Approximate values from a learned model (not first-principles results).

ML-r2SCAN+U run on InSnO3 in Pnma, neutral Sn vacancy, Sn-rich finished: E_form = 1.0 eV
ML-r2SCAN+rVV10 with HSE06 band edges run on Sn(100) on top of Na2O(111) finished: electron Schottky barrier = 2.1 eV
ML-r2SCAN run on Cr4Cu9Ag9Bi2 in P4/mmm finished: free-carrier plasma frequency = 4.1 eV
ML-r2SCAN run on MnAu6Al2 in P-62m, (11-21) face finished: WF = 4.7 eV
ML-r2SCAN run on Rb2FeI4 in P21/c, (011) surface finished: surface energy = 0.1 J/m^2
ML-HSE06 run on Li2UTe2O10 in C2/m finished: ε∞ = 3.6
ML-r2SCAN run on platinum carbide in P-1 finished: estimated electronic band gap = 0.0 eV
ML-r2SCAN run on yttrium orthovanadate in Cmc21, for T = 300 K finished: lattice thermal conductivity without isotope scattering = 3 W/m-K
ML-r2SCAN+rVV10 run on Cs2UI8 in Cm finished: effective mass of a hole (m*h) = 2.2 m0
ML-r2SCAN run on Mg4PdAu5 in C2/m finished: estimated electronic band gap = 0.0 eV
ML-r2SCAN run on Y2ScMg in Imm2 finished: estimated electronic band gap = 0.0 eV
ML-r2SCAN+rVV10 run on rhombohedral Sr3V2O8(0001)/cubic DyH2(111) interface (remark: this method failed a lab check) finished: ideal work of separation (W_sep) = 0.9 J/m^2
ML-r2SCAN with HSE06 band edges run on WB on Si(110) (remark: this method failed a lab check) finished: electron Schottky barrier = 0.5 eV
ML-HSE06 run on Hf2CeO6 in P42/nmc finished: static dielectric constant κ = 43
ML-r2SCAN+rVV10 run on Ga-Zn-Zr-O glass (cation ratio Ga:Zn:Zr = 54:40:6) (remark: a learned potential made the glass) finished: modulus of elasticity = 102 GPa
ML-r2SCAN with HSE06 band edges run on HfPt3 on AlN(10-10) (remark: this method failed a lab check) finished: electron Schottky barrier = 3.0 eV
ML-r2SCAN run on Ba5CoIn2 in Pbam finished: ΔEf = -0.2 eV per atom
ML-r2SCAN+rVV10 run on Hf-Si-Ti-Al-O glass (cation ratio Hf:Si:Ti:Al = 64:23:9:4) (remark: a learned potential made the glass) finished: E_form = -3.5 eV per atom
ML-r2SCAN run on niobium in P6/mmm, isolated P impurity finished: dissolution energy from the elemental solute = -1.5 eV
ML-r2SCAN+rVV10 with HSE06 band edges run on orthorhombic Ni2Ge(001)/rhombohedral GeSb2Te4(0001) (remark: this method failed a lab check) finished: electron Schottky barrier = 0.1 eV
ML-r2SCAN run on Mg2La in contact with AlGaN2(000-1) finished: energy per unit interface area = 0.0 J/m^2
an ML model of the study of a defect (r2SCAN+rVV10, against HSE06's band edges, with one trapped carrier's self-interaction removed) run on La3Bi5O8I4Br4 in Pmm2, point defect In_Bi (remark: further charges may be stable) finished: E_form (mid-gap Fermi level, growth conditions favoring the defect) = 0.9 eV
ML-optB86b-vdW run on La2TiP in Cmcm finished: estimated electronic band gap = 0.0 eV
ML-r2SCAN+rVV10 with HSE06 band edges run on cubic KBr(100)/tetragonal ZnCN2(100) heterointerface finished: band offset VBM(KBr) − VBM(ZnCN2) = -0.5 eV